Within ML-r2SCAN+rVV10, amorphous Al2O3-B2O3-CaO (24.6 mol% CaO and 18.4 mol% B2O3, balance Al2O3) (remark: a learned potential made the glass) is found to have a Young's modulus of elasticity of 106 GPa.
amorphous C45Ta55 (ρ = 2.772 g/cm³) was studied in ML-r2SCAN+rVV10 (remark: a learned potential made the glass), where its Young's modulus of elasticity equals 342 GPa.
amorphous Nb2O5-Al2O3-P2O5 (31 mol% Al2O3 and 17 mol% P2O5, balance Nb2O5) was studied in ML-r2SCAN+rVV10 (remark: a learned potential made the glass), where its Young's modulus of elasticity equals 72 GPa.
amorphous As13Ga9Te78 was studied in ML-r2SCAN+rVV10 (remark: a learned potential made the glass), where its Young's modulus of elasticity equals 20.1 GPa.
Within ML-r2SCAN+rVV10, amorphous Ge38Sb4Se41Te17 (remark: a learned potential made the glass) is found to have a Young's modulus of elasticity of 22.9 GPa.
Within ML-r2SCAN+rVV10, amorphous H39C52O3Si6 at 1.916 g/cm³ (remark: a learned potential made the glass) is found to have a Young's modulus of elasticity of 103 GPa.
amorphous B0.64H0.22Si0.14 (ρ = 1.640 g/cm³) was studied in ML-r2SCAN+rVV10 (remark: a learned potential made the glass), where its Young's modulus of elasticity equals 87 GPa.
Within ML-r2SCAN+rVV10, amorphous B0.59La0.41O1.5 (remark: a learned potential made the glass) is found to have a Young's modulus of elasticity of 69 GPa.
Within ML-r2SCAN+rVV10, amorphous Si55Al30Ge15 oxynitride with 18% N (remark: a learned potential made the glass) is found to have a Young's modulus of elasticity of 105 GPa.
amorphous Sc0.63Al0.33Zr0.04OxNy (N/(N+O) = 0.31) was studied in ML-r2SCAN+rVV10 (remark: a learned potential made the glass), where its Young's modulus of elasticity equals 150 GPa.
Within ML-r2SCAN+rVV10, amorphous Ti86La9Nb5 oxide (remark: a learned potential made the glass) is found to have a Young's modulus of elasticity of 117 GPa.
amorphous Se72Zr28 was studied in ML-r2SCAN+rVV10 (remark: a learned potential made the glass), where its Young's modulus of elasticity equals 33.9 GPa.
amorphous Zr69Ta20Ti11 oxide was studied in ML-r2SCAN+rVV10 (remark: a learned potential made the glass), where its Young's modulus of elasticity equals 129 GPa.
Within ML-DFT-r2SCAN, amorphous Co33Ni54Zr13 (remark: a learned potential made the glass; the modulus is about 15% above a fully relaxed glass's) is found to have a Young's modulus of elasticity of 133 GPa.
amorphous Ta45Ti40Ge15 oxide was studied in ML-r2SCAN+rVV10 (remark: a learned potential made the glass), where its Young's modulus of elasticity equals 93 GPa.
amorphous Ca15Mo5Ti70W10 was studied in ML-DFT-r2SCAN (remark: a learned potential made the glass; the modulus is about 15% above a fully relaxed glass's), where its Young's modulus of elasticity equals 64 GPa.